Surrogate-model predictions (not first-principles results)

Calculations on CsGe2I5 (space group P21) with ML-r²SCAN+rVV10 yield a hole mass of 0.74 m_e. Calculations on GeCrPa2O8 (space group Cmmm) with ML-DFT (r2SCAN) yield a hole mass of 6.2 m_e. With ML-DFT (r2SCAN), we obtain for NaPtRhO4 (space group Pnma) a hole mass of 3.6 m_e. Calculations on MnPtF6 (space group R-3) with ML-r²SCAN+U+rVV10 yield a hole mass of 6.1 m_e. With ML-DFT (r2SCAN), we obtain for Ra7Ba25O32 (space group R-3m) a hole mass of 1.32 m_e. With ML-DFT (r2SCAN), we obtain for HfBi3As2OsO12 (space group R3) a hole mass of 6.4 m_e. With ML-DFT (r2SCAN), we obtain for AlInPN (space group F-43m) a hole mass of 0.59 m_e. Calculations on RbBiSnBr6 (space group P312) with ML-r²SCAN+rVV10 yield a hole mass of 8.6 m_e. Calculations on Fe8O9(OH)6 (space group C2) with ML-r²SCAN+U yield a hole mass of 4.6 m_e. With ML-DFT (r2SCAN), we obtain for Rb2SnO2 (space group P212121) a hole mass of 2.11 m_e. With ML-r²SCAN+rVV10, without spin-orbit coupling, averaged at 300 K, over all directions, we obtain for Cs2PHNF (space group P63/mmc) a mean hole mass of 2.46 mₑ. Calculations on BaSrHfSe4 (space group P21/m) with ML-r²SCAN+rVV10 yield a hole mass of 0.90 m_e.